CsMgF₃ (space group Pm-3m, No. 221) was studied in ML-r2SCAN, where its bulk modulus equals 69 GPa.
An isolated Si solute atom in Al (space group P6₃/mmc, No. 194) was studied in ML-r2SCAN, where its heat of solution from its element equals 0.7 eV.
monolayer MoSi2N4 on Pd(111) was studied in ML-r2SCAN+rVV10 with HSE06 band edges (remark: this method failed a lab check), where its electron barrier equals 0.7 eV.
Within ML-r2SCAN+rVV10, amorphous silicon lanthanum zirconium oxynitride (Si₀.₆₁La₀.₂₂Zr₀.₁₇O₁.₁₂₉N₀.₅₀₇) (remark: a learned potential made the glass) is found to have a formation energy of -2.6 eV/atom.
An isolated Si solute atom in bcc Hf was studied in ML-r2SCAN, where its heat of solution from its element equals -0.6 eV.
Within ML-r2SCAN+rVV10, single-layer phosphorene/Ru (10-10) is found to have a unrelaxed work of separation of 5.2 J/m².
Within ML-r2SCAN, the (11-20) facet of Y₅BSb₃ (space group P6₃/mcm, No. 193) is found to have a work function of 3.7 eV.
The (001) facet of HgBaSnS₄ (space group Pnma, No. 62) (from the bulk band edges) was studied in ML-HSE06, where its ionization potential equals 5.9 eV.